Rough figures, taken from calculations and perturbed at random.

The approximate r²SCAN+rVV10 with HSE06 band edges VBO (TiO2 − BaSrTi2O6) for I41/amd TiO2(112) on I4mm BaSrTi2O6(110) [perovskite (100)] is about -0.36 eV.
For C on O's site next to Ta on Hf's site in HfO2 (Pca21), the approximate DFT-r2SCAN E_rel (lowest found at r = 4.22 Å, q = -1, zero at the nearest pair) is about 0.67 eV.
Checked the approximate r²SCAN+rVV10 work of adhesion W_adh for rigid separation for the As (01-12)–1L ZrNCl interface and got 1.01 J m⁻².
In this work, the VBO (MoSSe − MoSeS) for a bilayer with MoSeS on top of MoSSe (remark: this method failed a lab check: barrier for holes) at the approximate r²SCAN+rVV10 with HSE06 band edges level is about 0.2 eV.
Result for the complex formed by a substitutional Ge dopant and the Co interstitial in Si, approximate DFT-HSE06 level, E_b for neutral defects (isolated defects minus complex): 0.1 eV.
For reference, the approximate DFT-r2SCAN dopant energy at the interface relative to that in bulk Si0.5Ge0.5 for a substitutional C impurity (Ge or Si site) at the Si0.5Ge0.5-on-Si(110) interface (incorporated dose: 1.19x10^14 at/cm2) (remark: the alloy is an ordered stand-in) is -0.3 eV.
The approximate DFT-r2SCAN prediction for the acceptor level (0/-) above E_v of La on Hf's site next to Si on Hf's site in HfZrO4 (Pc, an ordered alloy) (remark: La_Hf–Si_Hf(-1) can rearrange into a lower defect) is 0.31 eV.
